# ML estimates for possibly hypothetical materials (not first-principles results)

Q: What does ML-r2SCAN+rVV10 give for C2/m TaAs2(20-1) on P63/mmc Mg(10-11) (remark: this method failed a lab check)?
A: The interface separation energy is 1.94 J m⁻².

Task: estimate the ML-r2SCAN+rVV10 result for Ge₂Sb₂Te₅(0001) (P-3m1) with a MoSi₂(001) (I4/mmm) overlayer (remark: this method failed a lab check).
Answer: interface separation energy 0.73 J m⁻²

Task: estimate the ML-r2SCAN+rVV10 result for LuPO₄(110) (I4₁/amd) with a LaScO₃(100) (Pnma) overlayer, lattice match 2 (remark: this method failed a lab check).
Answer: interface separation energy 1.77 J m⁻²

Q: What does ML-r2SCAN+rVV10 give for MoB₂(10-11) (R-3m) with a Nb₅N₆(0001) (P6₃/mcm) overlayer (remark: this method failed a lab check)?
A: The interface separation energy is 3.08 J m⁻².

Task: estimate the ML-r2SCAN+rVV10 result for ZnGa₂O₄(100) (Fd-3m) with a PtSn₂(110) (Fm-3m) overlayer (remark: this method failed a lab check).
Answer: interface separation energy 1.27 J m⁻²

Q: What does ML-r2SCAN+rVV10 give for Au(100) (Fm-3m) with a Th(100) (Fm-3m) overlayer, lattice match 2 (remark: this method failed a lab check)?
A: The interface separation energy is 3.49 J m⁻².

Task: estimate the ML-r2SCAN+rVV10 result for RbLuO₂(10-14) (R-3m) with a LaCu₂(0001) (P6/mmm) overlayer (remark: this method failed a lab check).
Answer: interface separation energy 1.00 J m⁻²

Q: What does ML-r2SCAN+rVV10 give for Te₂O₅(10-1) (P2₁) with a NaF(100) (Fm-3m) overlayer (remark: this method failed a lab check)?
A: The interface separation energy is 0.37 J m⁻².

Q: What does ML-r2SCAN+rVV10 give for CdO(100) (Fm-3m) with a Ba₄Sb₂O(001) (I4/mmm) overlayer (remark: this method failed a lab check)?
A: The interface separation energy is 0.91 J m⁻².

Q: What does ML-r2SCAN+rVV10 give for Cu(100) (Fm-3m) with a ZrIr₃(100) (Pm-3m) overlayer, lattice match 3 (remark: this method failed a lab check)?
A: The interface separation energy is 4.11 J m⁻².

Q: What does ML-r2SCAN+rVV10 give for C2/m Nb6C5(110) on P-3m1 MgI2(0001) (remark: this method failed a lab check)?
A: The interface separation energy is 0.53 J m⁻².

Q: What does ML-r2SCAN+rVV10 give for Ag₃TaS₄(110) (P-43m) with a SrS₂(112) (I4/mcm) overlayer (remark: this method failed a lab check)?
A: The interface separation energy is 0.91 J m⁻².

Task: estimate the ML-r2SCAN+rVV10 result for CoSi₂(110) (Fm-3m) with a SrBi₂O₄(100) (C2/m) overlayer (remark: this method failed a lab check).
Answer: interface separation energy 0.80 J m⁻²

Q: What does ML-r2SCAN+rVV10 give for Sc₂O₂S(0001) (P6₃/mmc) with a Sc₅Ge₃(0001) (P6₃/mcm) overlayer (remark: this method failed a lab check)?
A: The interface separation energy is 1.32 J m⁻².

Task: estimate the ML-r2SCAN+rVV10 result for Nd₂S₃(101) (Pnma) with a Ba₂NF(0001) (R-3m) overlayer, lattice match 2 (remark: this method failed a lab check).
Answer: interface separation energy 1.02 J m⁻²

Q: What does ML-r2SCAN+rVV10 give for AlAs(100) (F-43m) with a SiC(111)B (F-43m) overlayer (remark: this method failed a lab check)?
A: The interface separation energy is 3.83 J m⁻².

Q: What does ML-r2SCAN+rVV10 give for Cmce Bi2TeO6(110) on Fd-3m Ge(110) (remark: this method failed a lab check)?
A: The interface separation energy is 2.05 J m⁻².

Q: What does ML-r2SCAN+rVV10 give for MgGeO₃(110) (C2/c) with an In(101) (I4/mmm) overlayer (remark: this method failed a lab check)?
A: The interface separation energy is 0.48 J m⁻².

Q: What does ML-r2SCAN+rVV10 give for BaSiO₃(001) (P2₁2₁2₁) with a CdS(110) (F-43m) overlayer (remark: this method failed a lab check)?
A: The interface separation energy is 0.61 J m⁻².

Q: What does ML-r2SCAN+rVV10 give for MoS₂(0001) (P6₃/mmc) with a LuVO₄(100) (I4₁/amd) overlayer (remark: this method failed a lab check)?
A: The interface separation energy is 0.34 J m⁻².

Task: estimate the ML-r2SCAN+rVV10 result for Aem2 Ta3S2(010) on P3221 SiO2(10-10), fit 2 (remark: this method failed a lab check).
Answer: interface separation energy 0.98 J m⁻²

Task: estimate the ML-r2SCAN+rVV10 result for NaRhO₂(0001) (R-3m) with a MoS₂(0001) (P6₃/mmc) overlayer (remark: this method failed a lab check).
Answer: interface separation energy 0.67 J m⁻²

Task: estimate the ML-r2SCAN+rVV10 result for P63/mmc C(0001) on Pnma CaTiO3(010) (remark: this method failed a lab check).
Answer: interface separation energy 0.44 J m⁻²

Q: What does ML-r2SCAN+rVV10 give for MgTa₂O₆(101) (P4₂/mnm) with a TaO₂(100) (P4₂/mnm) overlayer (remark: this method failed a lab check)?
A: The interface separation energy is 2.01 J m⁻².

Task: estimate the ML-r2SCAN+rVV10 result for GaAs(100) (F-43m) with a Nb₃Al₂C(110) (P4₁32) overlayer, lattice match 2 (remark: this method failed a lab check).
Answer: interface separation energy 2.54 J m⁻²

Task: estimate the ML-r2SCAN+rVV10 result for Au₂O₃(110) (Fdd2) with an YP(100) (Fm-3m) overlayer (remark: this method failed a lab check).
Answer: interface separation energy 3.60 J m⁻²

Q: What does ML-r2SCAN+rVV10 give for Cmcm ZrSi2(010) on Fd-3m Ge(110), fit 4 (remark: this method failed a lab check)?
A: The interface separation energy is 2.39 J m⁻².

Q: What does ML-r2SCAN+rVV10 give for 4H SiC(10-10) with a CuAlO₂(01-12) (R-3m) overlayer (remark: this method failed a lab check)?
A: The interface separation energy is 1.67 J m⁻².

Task: estimate the ML-r2SCAN+rVV10 result for TiSi₂(021) (Cmcm) with a BeSe(110) (F-43m) overlayer (remark: this method failed a lab check).
Answer: interface separation energy 0.66 J m⁻²

Task: estimate the ML-r2SCAN+rVV10 result for CaAg(010) (Cmcm) with a HgCdO₂(100) (C2/m) overlayer, lattice match 4 (remark: this method failed a lab check).
Answer: interface separation energy 2.18 J m⁻²

Q: What does ML-r2SCAN+rVV10 give for HfO₂(210) (Pca2₁) with an YCu₅(10-10) (P6/mmm) overlayer (remark: this method failed a lab check)?
A: The interface separation energy is 2.06 J m⁻².

Task: estimate the ML-r2SCAN+rVV10 result for AlInN₂(100) (Pmc2₁) [wurtzite (11-20)] with a CuGaS₂(110) (I-42d) overlayer (remark: this method failed a lab check).
Answer: interface separation energy 1.28 J m⁻²